Estimated by a model fitted to DFT

With ML-predicted r2SCAN+rVV10, we obtain for a film of β-NaN3 (01-12) on tetragonal BaO2 (001) a work of interfacial separation of 0.38 J/m².